Surrogate-model predictions

The Na_Zn substitutional defect and C at a site normally held by Zn on neighbouring sites in zinc-blende ZnS [F-43m] was studied in ML-estimated HSE06 (remark: shallow levels aren't counted), where its ε(+1/-1) referenced to the valence band edge equals 1.98 eV.
Within surrogate HSE06, the F_i defect and C at a site normally held by Al side by side in α-Al2O3 (remark: shallow levels aren't counted) is found to have a +2/+1 ionization level above the VBM of 0.77 eV.
The first-neighbour pair formed by C at an interstitial site and a single B atom replacing Zr in monoclinic ZrO2 was studied in ML-estimated HSE06 (remark: shallow levels aren't counted), where its 0/-1 level relative to the VBM equals 3.53 eV.
Mn on C's site next to N on C's site in C [Fd-3m] was studied in surrogate HSE06 (remark: shallow levels aren't counted), where its transition level above valence band (0/-1) equals 4.61 eV.
N on O's site next to S on O's site in cubic Sc2O3 [Ia-3] was studied in ML-estimated HSE06 (remark: shallow levels aren't counted), where its +7/+5 charge-state transition energy above the VBM equals 0.41 eV.
Interstitial F next to interstitial Na in alpha-quartz SiO2 [P3221] was studied in ML-estimated HSE06 (remark: shallow levels aren't counted), where its 0/-2 level relative to the VBM equals 7.52 eV.
The vanadium interstitial next to a substitutional As impurity in Si-I was studied in estimated HSE (remark: shallow levels aren't counted), where its (+/2+) CTL above the VBM equals 0.54 eV.
Within estimated HSE06, C on O's site next to Ti on Zn's site in B4 ZnO (remark: shallow levels aren't counted) is found to have a ε(+2/+1) above the valence band maximum of 0.65 eV.
Sc replacing a W atom next to a Sr_W substitution in bulk 2H-WSe2 was studied in ML-HSE06 (remark: shallow levels aren't counted), where its position of the +1/0 level above the VBM equals 0.19 eV.
Within ML-HSE06, interstitial Cl next to interstitial F in wurtzite GaN (remark: shallow levels aren't counted) is found to have a position of the -1/-2 level above the VBM of 3.03 eV.
A nearest-neighbor pair of a vacancy on the nitrogen site and germanium in place of one boron atom in h-BN [P63/mmc] was studied in ML-HSE06 (remark: shallow levels aren't counted), where its ε(0/-1) referenced to the valence band edge equals 4.26 eV.
Within ML-estimated HSE06, a vacant Y site next to Sb substituting for Y in cubic Y2O3 (remark: shallow levels aren't counted) is found to have a +3/+2 level relative to the VBM of 0.28 eV.
Within ML-HSE06, one Si atom in place of a host La atom and In substituting for La on neighbouring sites in hexagonal La2O3 [P-3m1] (remark: shallow levels aren't counted) is found to have a +1/-1 level relative to the VBM of 4.56 eV.
C on the O sublattice as a nearest neighbour of Mo substituting for Ga in β-Ga2O3 was studied in estimated HSE06 (remark: shallow levels aren't counted), where its transition level above valence band (+7/+6) equals 0.72 eV.
As on Hf's site next to interstitial O in monoclinic HfO2 [P21/c] was studied in ML-estimated HSE06 (remark: shallow levels aren't counted), where its (+3/+2) level measured from the valence band maximum equals 0.67 eV.
Within estimated HSE06, S on C's site next to S on C's site in 4H-SiC (remark: shallow levels aren't counted) is found to have a +4/+2 thermodynamic level (from VBM) of 1.51 eV.
The nearest-neighbour configuration of Se at a site normally held by O and C occupying one O site in tetragonal SrTiO3 was studied in ML-predicted HSE06 (remark: shallow levels aren't counted), where its transition level above valence band (+8/+6) equals 1.03 eV.
Within surrogate HSE06, the nearest-neighbour pair of the Cu_i defect and the Ga-on-P substitution in zinc-blende InP (remark: shallow levels aren't counted) is found to have a transition level above valence band (0/-1) of 0.79 eV.
Within estimated HSE06, the 1NN complex of an interstitial Na atom with Sn on the Mo sublattice in molybdenite (MoS2) [P63/mmc] (remark: shallow levels aren't counted) is found to have a location of ε(0/-1) above the valence band edge of 0.23 eV.
Within ML-predicted HSE06, the V_In defect directly beside a single Cu interstitial in bixbyite In2O3 [Ia-3] (remark: shallow levels aren't counted) is found to have a +1/0 level relative to the VBM of 1.07 eV.
Within estimated HSE06, Ge on In's site next to a vacancy of In in crystalline InGaZnO4, with Ga and Zn ordered in rows (remark: shallow levels aren't counted) is found to have a ε(-1/-2) referenced to the valence band edge of 1.23 eV.
Within ML-HSE06, a complex of C occupying one O site and K on the Be sublattice at nearest-neighbour separation in wurtzite BeO (remark: shallow levels aren't counted) is found to have a transition level above valence band (+3/+2) of 1.82 eV.
Within estimated HSE06, an extra Fe atom between lattice sites immediately neighbouring a single Si atom replacing Al in wurtzite AlN [P63mc] (remark: shallow levels aren't counted) is found to have a +1/-1 thermodynamic level (from VBM) of 5.02 eV.
Within ML-HSE06, a complex of one Be atom in place of a host Mg atom and substitutional Se on the O site at nearest-neighbour separation in rock-salt MgO (remark: shallow levels aren't counted) is found to have a transition level above valence band (+3/+2) of 0.45 eV.